Machine-learning estimates, not calculations

[ML-hybrid DFT (HSE06)] 4H-SiC (space group P63mc), vanadium (V, which isn't a vacancy) on Si's site next to interstitial Cu: binding energy (positive if they attract) (vanadium_Si(-1) + Cu_i(+1) → vanadium_Si–Cu_i(0)) = 1.29 eV
[ML-DFT (r2SCAN)] ZnTe (space group F-43m), Pd migration by the interstitial mechanism, zinc-blende, charge 0: migration barrier = 0.42 eV
[surrogate hybrid DFT (HSE06)] monoclinic HfO2 (space group P2_1/c, No. 14), complex formed by hafnium-site tin and oxygen-site tellurium (Sn_Hf–Te_O): binding energy (positive if they attract) (Sn_Hf(0) + Te_O(+2) → Sn_Hf–Te_O(+2)) = 0.57 eV
[ML-hybrid DFT (HSE06)] alpha-Al2O3 (space group R-3c, No. 167), complex formed by nickel in an interstitial position and vanadium in an interstitial position (remark: shallow levels aren't counted): transition level above valence band (0/-1) = 7.09 eV
[ML-predicted hybrid DFT (HSE06)] rutile O2Sn, complex formed by oxygen-site carbon and tin-site sodium (C_O–Na_Sn): binding energy (positive if they attract) (between neutral defects) = 7.57 eV
[ML-hybrid DFT (HSE06)] diamond-cubic Ge (space group Fd-3m), As on Ge's site next to Pt on Ge's site (remark: shallow levels aren't counted): transition level above valence band (+1/0) = 0.24 eV
[ML-predicted hybrid DFT (HSE06)] wurtzite GaN (space group P63mc), Re on Ga's site next to interstitial Ni: binding energy (positive if they attract) (Re_Ga(+1) + Ni_i(0) → Re_Ga–Ni_i(+1)) = 0.54 eV
[ML-predicted hybrid DFT (HSE06)] zinc-blende Si0.5Ge0.5, complex formed by silicon-site beryllium and silicon-site zinc (Be_Si–Zn_Si), long-range-ordered alloy: binding energy (positive if they attract) (Fermi level at mid-gap) = -0.61 eV
[estimated hybrid DFT (HSE06)] c-Si, complex formed by substitutional gold and copper in an interstitial position (Au_Si–Cu_i) (remark: shallow levels aren't counted): transition level above valence band (+1/0) = 0.31 eV
[ML-estimated DFT (r2SCAN)] ZrO2 (space group P21/c), Na migration by the interstitial mechanism, monoclinic, charge +1: migration barrier = 2.34 eV
[ML-estimated hybrid DFT (HSE06)] c-BN, complex formed by boron-site carbon and boron-site gallium (C_B–Ga_B): binding energy (positive if they attract) (C_B(0) + Ga_B(0) → C_B–Ga_B(0)) = 0.59 eV
[ML-estimated hybrid DFT (HSE06)] InGaZnO4 (indium gallium zinc oxide) (space group P2/m, No. 10), complex formed by indium-site boron and a zinc monovacancy (B_In–V_Zn), long-range-ordered alloy (remark: shallow levels aren't counted): transition level above valence band (+2/+1) = 0.3 eV
[ML-predicted hybrid DFT (HSE06)] α-quartz SiO2 (space group P3221), Cu on Si's site next to N on O's site (remark: shallow levels aren't counted): transition level above valence band (+1/0) = 2.01 eV
[estimated hybrid DFT (HSE06)] fluorite CaF2, complex formed by calcium-site aluminum and fluorine-site oxygen (Al_Ca–O_F) (remark: shallow levels aren't counted): transition level above valence band (0/-2) = 9.18 eV
[ML-predicted hybrid DFT (HSE06)] bixbyite In2O3 (space group Ia-3), Cu on In's site next to I on O's site: binding energy (positive if they attract) (Cu_In(-2) + I_O(+1) → Cu_In–I_O(-1)) = 1.82 eV
[ML-hybrid DFT (HSE06)] zinc-blende GaAs (space group F-43m), Sb on Ga's site next to Ta on Ga's site: binding energy (positive if they attract) (Sb_Ga(+2) + Ta_Ga(0) + e⁻ → Sb_Ga–Ta_Ga(+1)) = 0.22 eV